Machine-learning estimates, not calculations

The Y-Sc pair (YGa–ScGa) in gallium mononitride was studied in ML-predicted HSE06, where its association energy (energy released on pairing) for Sc_Ga^{0} + Y_Ga^{0} → (Sc_Ga-Y_Ga)^{0} equals 0 eV. Within surrogate HSE06, the Na-Be pair (Na_i–Be_Ga) in gallium monoarsenide is found to have an association energy (energy released on pairing) for p-type limit, EF = Ev of 0.34 eV. Within ML-predicted HSE06, the S-K pair (SO–KHf) in monoclinic hafnium(IV) oxide is found to have an association energy (energy released on pairing) for K_Hf^{1-} + S_O^{4+} → (K_Hf-S_O)^{3+} of 4.55 eV. The Y-O pair (YAl–ON) in aluminium nitride was studied in estimated HSE06, where its association energy (energy released on pairing) for O_N^{1+} + Y_Al^{0} → (O_N-Y_Al)^{1+} equals 0.54 eV. The F-Na pair (F_i–Na_Cu) in red copper oxide in Pn-3m was studied in ML-estimated HSE06, where its association energy (energy released on pairing) for neutral defects equals 0.65 eV. Within ML-estimated HSE06, the Ta-Ga pair (TaGa–GaZn) in indium gallium zinc oxide in P2/m (an ordered alloy) is found to have an association energy (energy released on pairing) for Ga_Zn^{1+} + Ta_Ga^{2+} → (Ga_Zn-Ta_Ga)^{3+} of -0.62 eV. The K-Al pair (K_i–Al_Ge) in germanium was studied in ML-estimated HSE06, where its association energy (energy released on pairing) for Al_Ge^{1-} + K_i^{1+} → (Al_Ge-K_i)^{0} equals 0.41 eV. A vacancy of N next to interstitial Li in Si2N2O in Cmc21 was studied in estimated HSE06, where its association energy (energy released on pairing) for EF = Ev + Eg/2 equals 2.01 eV. F on S's site next to interstitial Fe in 2H-MoS2 in P63/mmc was studied in estimated HSE06, where its association energy (energy released on pairing) for neutral defects equals 0.9 eV. Interstitial Cu next to interstitial Na in α-SnO in P4/nmm was studied in ML-HSE06, where its association energy (energy released on pairing) for p-type limit, EF = Ev equals -0.05 eV. The Li-P pair (Li_i–P_Si) in α-quartz silicon(IV) oxide was studied in ML-predicted HSE06, where its association energy (energy released on pairing) for P_Si^{1-} + Li_i^{1-} → (P_Si-Li_i)^{2-} equals 0.44 eV. Within estimated HSE06, the C-Cu pair (C_i–Cu_In) in c-diindium trioxide is found to have an association energy (energy released on pairing) for Cu_In^{1-} + C_i^{4+} → (Cu_In-C_i)^{3+} of 3.35 eV. Within ML-estimated HSE06, the Te-S pair (TeO–SO) in bromellite (beryllium monoxide) is found to have an association energy (energy released on pairing) for S_O^{0} + Te_O^{1+} → (S_O-Te_O)^{1+} of 0.87 eV. Within ML-estimated HSE06, the C-Be pair (CZr–BeZr) in monoclinic zirconium(IV) oxide is found to have an association energy (energy released on pairing) for neutral defects of 1.37 eV. Within surrogate HSE06, the Ni-Be pair (Ni_i–Be_Si) in 4H-carborundum is found to have an association energy (energy released on pairing) for Be_Si^{2-} + Ni_i^{0} → (Be_Si-Ni_i)^{2-} of 0.96 eV. The Ti-F pair (TiSc–FO) in cubic scandium sesquioxide was studied in ML-HSE06, where its association energy (energy released on pairing) for F_O^{0} + Ti_Sc^{1-} → (F_O-Ti_Sc)^{1-} equals 0.3 eV. Within surrogate HSE06, the O-Li pair (O_i–Li_i) in beta-gallium sesquioxide in C2/m is found to have an association energy (energy released on pairing) for Li_i^{1+} + O_i^{0} → (Li_i-O_i)^{1+} of 0.31 eV. Within surrogate HSE06, Re on Zn's site next to Sb on Zn's site in zinc-blende ZnS in F-43m is found to have an association energy (energy released on pairing) for Re_Zn^{1+} + Sb_Zn^{1+} → (Re_Zn-Sb_Zn)^{2+} of -0.21 eV. The Si-C pair (SiW–CS) in 2H-tungsten(IV) sulfide in P63/mmc was studied in estimated HSE06, where its association energy (energy released on pairing) for C_S^{0} + Si_W^{1-} → (C_S-Si_W)^{1-} equals 0.5 eV. The Li-Si pair (Li_i–Si_Hf) in ordered Hf0.5Zr0.5O2 in Pc (an ordered alloy) was studied in estimated HSE06, where its association energy (energy released on pairing) for n-type limit, EF = Ec equals 0.54 eV. Within estimated HSE06, the P-Zn pair (P_i–Zn_In) in indium monophosphide is found to have an association energy (energy released on pairing) for Zn_In^{1-} + P_i^{1+} → (Zn_In-P_i)^{0} of 0.88 eV. Within ML-HSE06, the O-Pd pair (O_i–Pd_C) in carbon in Fd-3m is found to have an association energy (energy released on pairing) for Pd_C^{2-} + O_i^{0} → (Pd_C-O_i)^{2-} of 2.41 eV. The Cu-Cl pair (Cu_i–Cl_i) in elemental silicon was studied in estimated HSE06, where its association energy (energy released on pairing) for neutral defects equals 0.88 eV. F on O's site next to K on Al's site in rhombohedral LaAlO3 in R-3c was studied in ML-estimated HSE06, where its association energy (energy released on pairing) for F_O^{1+} + K_Al^{1+} → (F_O-K_Al)^{2+} equals 0.65 eV. The Sn-S pair (SnB–SAs) in cubic boron monoarsenide was studied in surrogate HSE06, where its association energy (energy released on pairing) for neutral defects equals 1.53 eV. Within estimated HSE06, the N-Ca pair (NO–CaGe) in hexagonal germanium(IV) oxide is found to have an association energy (energy released on pairing) for Fermi level at the host's own trapped hole's level of 2.92 eV. Within ML-predicted HSE06, the vacancy-Zn pair (VO–ZnSr) in tetragonal strontium titanium trioxide in I4/mcm is found to have an association energy (energy released on pairing) for Zn_Sr^{1+} + V_O^{2+} → (Zn_Sr-V_O)^{3+} of 0.32 eV. Within surrogate HSE06, Si on O's site next to Sr on La's site in hexagonal La2O3 in P-3m1 is found to have an association energy (energy released on pairing) for Si_O^{4+} + Sr_La^{1-} → (Si_O-Sr_La)^{3+} of 1 eV. In on Al's site next to Mo on Al's site in θ-Al2O3 in C2/m was studied in ML-predicted HSE06, where its association energy (energy released on pairing) for In_Al^{0} + Mo_Al^{1+} → (In_Al-Mo_Al)^{1+} equals 0.01 eV. The Ca-Br pair (CaCd–BrTe) in cadmium(II) telluride was studied in surrogate HSE06, where its association energy (energy released on pairing) for neutral defects equals 0.28 eV. Within ML-estimated HSE06, the Mg-I pair (MgW–ISe) in 2H-tungsten(IV) selenide is found to have an association energy (energy released on pairing) for neutral defects of 2.02 eV. Within estimated HSE06, the Fe-Te pair (Fe_i–Te_As) in CuAu-I ordered In0.5Ga0.5As in P-4m2 (an ordered alloy) is found to have an association energy (energy released on pairing) for p-type limit, EF = Ev of -0.31 eV.